README: all listed values are machine-learned estimates of what the stated method would give and should not be cited as calculations or measurements. Some random noise has been added.

We report the ML-predicted r2SCAN interfacial work of separation for TiAl(101) on ZrO2(210) (polar orthorhombic hafnia type) with an amount of hydrogen equivalent to 0.75 ML where the two meet (remark: not checked against measurements) as about 0.8 J m-2.
As for the Ag_i defect bound to the vacancy-dopant cluster P3V in diamond cubic Si (Fd-3m) (remark: all defects neutral), the stepwise interstitial binding energy with ML-predicted HSE06 comes out at 4.30 eV.
Within ML-predicted HSE06, the association energy (energy cost of separating the pair) for neutral defects for a silicon vacancy defect paired with the palladium interstitial in zinc-blende GeSi (ordered alloy structure) comes to 3.02 eV.
This section concerns the complex formed by rhenium at the germanium position and manganese at an interstitial site (Re_{Ge}–Mn_{i}) in zinc-blende Si0.5Ge0.5 (F-43m, an ordered alloy), whose binding energy for neutral defects (energy cost of separating the pair) in ML-predicted HSE06 is 1.9 eV.
The ML-predicted HSE06 number for the binding energy (neutral pair from neutral constituents, energy released on pairing) of Pd on Sn's site next to Re on Sn's site in α-SnO is 1.43 eV.
ML-predicted HSE06 predicts the binding energy (positive if they attract) (between neutral defects) for a nearest-neighbor Ru_{La}–Va_{O} pair in rhombohedral lanthanum aluminate to be 1.60 eV.
Result for a Nb_Ge-Co_Ge pair in diamond-cubic Ge, ML-predicted HSE06 level, association energy (neutral pair from neutral constituents, energy cost of separating the pair): 2.0 eV.
For an overlayer of Cd(0001) on TiO2-ended cubic perovskite-structured BaTiO3(001) with an amount of chromium equivalent to 0.42 ML at the buried interface (remark: this method failed a lab check: a work of adhesion's change between two substrates), the ML-predicted r2SCAN+rVV10 relaxed work of adhesion is about 1.6 J m-2.
With the ML-predicted HSE06 functional, the incremental binding energy (separate cluster and interstitial minus the combined complex, all neutral) for interstitial copper held at a complex of one vacancy and two As on adjoining lattice sites in diamond cubic Si (Fd-3m) works out to 3.5 eV.
